Rough figures, taken from calculations and perturbed at random

wurtzite ZnO in P63mc, Cu on Zn's site next to In on Zn's site by approximate HSE06 -> binding energy (positive if they attract) (Fermi level at the valence band's top) -0.39 eV
diamond-cubic Ge, nearest-neighbor pair of a V_Ge vacancy and N in place of one Ge atom by approximate HSE06 -> binding energy (positive if they attract) (between neutral defects) 2.01 eV
m-HfO2, nearest-neighbor pair of a Ta_Hf substitution and N in place of one O atom by approximate HSE06 -> binding energy for N_O(-1) + Ta_Hf(0) → N_O–Ta_Hf(-1) -0.03 eV
c-Si, nearest-neighbor pair of Te in place of one Si atom and a Te_Si substitution by approximate HSE06 -> binding energy (positive if they attract) (between neutral defects) 1.24 eV